Estimated by a model fitted to DFT

1. monoclinic HfO₂ (P2₁/c), indium–nitrogen defect pair (In_Hf–Nᵢ): ML-HSE06 hybrid DFT pairing energy for In_Hf⁻ + Nᵢ²⁺ -> (In_Hf–Nᵢ)⁺ (positive means attraction) 0.93 eV
2. zinc-blende InP, oxygen–silicon defect pair (O_P–Si_P): ML-estimated HSE06 hybrid DFT pairing energy for neutral pair from neutral constituents (positive means attraction) 1.56 eV
3. wurtzite AlN (P6₃mc), calcium–iron defect pair (Ca_Al–Fe_Al): surrogate HSE06 hybrid DFT pairing energy for Ca_Al⁰ + Fe_Al⁰ -> (Ca_Al–Fe_Al)⁰ (positive means attraction) 0.44 eV
4. 4H-SiC (P6₃mc), cadmium–vacancy defect pair (Cd_C–V_Si): estimated HSE06 hybrid DFT pairing energy for Cd_C⁰ + V_Si⁻ -> (Cd_C–V_Si)⁻ (positive means attraction) 4.76 eV
5. cubic GaAs, fluorine–vacancy defect pair (F_As–V_As): surrogate HSE06 hybrid DFT pairing energy for Fermi energy at the conduction band edge (positive means attraction) 0.86 eV
6. C (Fd-3m), Pd on C's site next to interstitial C: ML-estimated HSE06 hybrid DFT pairing energy for neutral pair from neutral constituents (positive means attraction) 4.24 eV
7. hexagonal BN, Zn on B's site next to interstitial Ni: estimated HSE06 hybrid DFT pairing energy for neutral pair from neutral constituents (positive means attraction) 3 eV
8. zinc-blende AlAs (F-43m), carbon–molybdenum defect pair (C_Al–Mo_Al): ML-estimated HSE06 hybrid DFT pairing energy for C_Al⁻ + Mo_Al⁰ -> (C_Al–Mo_Al)⁻ (positive means attraction) 0.6 eV
9. 2H-WS₂ (P6₃/mmc), oxygen–tin defect pair (O_S–Sn_W): ML-estimated HSE06 hybrid DFT pairing energy for neutral pair from neutral constituents (positive means attraction) 0.25 eV
10. α-quartz GeO₂, carbon–zinc defect pair (C_O–Zn_Ge): ML-estimated HSE06 hybrid DFT pairing energy for C_O⁰ + Zn_Ge⁰ -> (C_O–Zn_Ge)⁰ (positive means attraction) 4.33 eV
11. hexagonal La₂O₃ (P-3m1), carbon–carbon defect pair (C_La–C_La): surrogate HSE06 hybrid DFT pairing energy for C_La⁺ + C_La²⁺ -> (C_La–C_La)³⁺ (positive means attraction) 1.28 eV
12. Si-I, tellurium–copper defect pair (Te_Si–Cuᵢ): surrogate HSE06 hybrid DFT pairing energy for neutral pair from neutral constituents (positive means attraction) 0.61 eV
13. CuAu-I ordered In₀.₅Ga₀.₅As, cadmium–niobium defect pair (Cd_Ga–Nb_Ga), ordered alloy structure: ML-HSE06 hybrid DFT pairing energy for Cd_Ga⁻ + Nb_Ga⁰ -> (Cd_Ga–Nb_Ga)⁻ (positive means attraction) 0.08 eV
14. bixbyite In₂O₃, gallium–beryllium defect pair (Ga_In–Beᵢ): ML-estimated HSE06 hybrid DFT pairing energy for neutral pair from neutral constituents (positive means attraction) 0.4 eV
15. α-quartz SiO₂, antimony–fluorine defect pair (Sb_Si–Fᵢ): surrogate HSE06 hybrid DFT pairing energy for Sb_Si⁺ + Fᵢ⁻ -> (Sb_Si–Fᵢ)⁰ (positive means attraction) 2.09 eV
16. β-Si₃N₄, bromine–rhenium defect pair (Br_N–Re_Si): ML-estimated HSE06 hybrid DFT pairing energy for Fermi energy at the valence band edge (positive means attraction) -1.76 eV
17. zinc-blende GaSb, aluminum–vacancy defect pair (Al_Ga–V_Sb): surrogate HSE06 hybrid DFT pairing energy for Al_Ga⁰ + V_Sb⁻ -> (Al_Ga–V_Sb)⁻ (positive means attraction) 0.27 eV
18. 2H-MoS2 (P63/mmc), Sc on Mo's site next to interstitial O: ML-HSE06 hybrid DFT pairing energy for Sc_Mo⁻ + Oᵢ⁰ -> (Sc_Mo–Oᵢ)⁻ (positive means attraction) 0.37 eV
19. wurtzite GaN (P6₃mc), germanium–yttrium defect pair (Ge_Ga–Y_Ga): estimated HSE06 hybrid DFT pairing energy for Fermi energy at the conduction band edge (positive means attraction) 0.06 eV
20. monoclinic ZrO2 (P21/c), interstitial Cu next to interstitial H: ML-estimated HSE06 hybrid DFT pairing energy for Cuᵢ⁻ + Hᵢ⁻ -> (Cuᵢ–Hᵢ)²⁻ (positive means attraction) 0.16 eV
21. alpha-Ge, zinc–oxygen defect pair (Zn_Ge–Oᵢ): ML-HSE06 hybrid DFT pairing energy for Fermi energy at the conduction band edge (positive means attraction) 0.03 eV
22. beta-Ga2O3 (C2/m), Li on Ga's site next to interstitial Mn: ML-estimated HSE06 hybrid DFT pairing energy for Fermi level at the host's own trapped hole's level (positive means attraction) 1.05 eV
23. HfSiO4 (I41/amd), Mo on Si's site next to Si on Hf's site: ML-estimated HSE06 hybrid DFT pairing energy for Mo_Si⁰ + Si_Hf⁻ -> (Mo_Si–Si_Hf)⁻ (positive means attraction) 1.31 eV
24. zinc-blende ZnTe, carbon–lithium defect pair (C_Te–Li_Zn): ML-predicted HSE06 hybrid DFT pairing energy for C_Te⁰ + Li_Zn⁻ -> (C_Te–Li_Zn)⁻ (positive means attraction) 0.43 eV
25. cubic Sc2O3 (Ia-3), Al on Sc's site next to interstitial Co: estimated HSE06 hybrid DFT pairing energy for Al_Sc⁰ + Coᵢ⁰ -> (Al_Sc–Coᵢ)⁰ (positive means attraction) 0.48 eV
26. tetragonal SrTiO3 (I4/mcm), Sn on Ti's site next to Sn on Ti's site: ML-estimated HSE06 hybrid DFT pairing energy for neutral pair from neutral constituents (positive means attraction) -0.17 eV
27. rhombohedral LaAlO3 (R-3c), N on O's site next to Si on Al's site: surrogate HSE06 hybrid DFT pairing energy for N_O⁴⁺ + Si_Al⁺ -> (N_O–Si_Al)⁵⁺ (positive means attraction) -0.51 eV
28. monoclinic InGaZnO₄ (P2/m), vacancy–chromium defect pair (V_Ga–Crᵢ), ordered alloy structure: ML-HSE06 hybrid DFT pairing energy for neutral pair from neutral constituents (positive means attraction) 6.33 eV
29. HfZrO4 (Pc), Ta on Zr's site next to Zn on Zr's site, an ordered alloy: estimated HSE06 hybrid DFT pairing energy for Fermi energy at mid-gap (positive means attraction) 0.52 eV
30. sphalerite-type CdTe, bromine–chlorine defect pair (Br_Te–Cl_Te): ML-HSE06 hybrid DFT pairing energy for neutral pair from neutral constituents (positive means attraction) 0.1 eV
31. alpha-Al₂O₃ (R-3c), arsenic–nitrogen defect pair (As_Al–N_O): estimated HSE06 hybrid DFT pairing energy for As_Al²⁺ + N_O⁻ -> (As_Al–N_O)⁺ (positive means attraction) 2.51 eV
32. cuprite Cu₂O, barium–strontium defect pair (Ba_Cu–Sr_Cu): ML-estimated HSE06 hybrid DFT pairing energy for Fermi energy at the valence band edge (positive means attraction) -0.16 eV